ML-r²SCAN gives Ca20Dy12SnAs18S12 (C2/m, #12) (T = 300 K) a lattice contribution to thermal conductivity in the isotopically pure limit of 3.6 W/m·K.